Output of a DFT surrogate for materials that may not exist (not calculations)

the interface between Cr(110) and Ti<sub>2</sub>N(111) (anti-rutile structure) was studied in ML-r2SCAN+rVV10 (remark: this method failed a lab check), where its work of separation equals 3.4 J/m².